Neural-network predictions (not first-principles results):

Crystal; Method; W_ad (unrelaxed) [J m⁻²]
ZrNCl monolayer on a V(110) electrode; ML-r2SCAN+rVV10; 1.02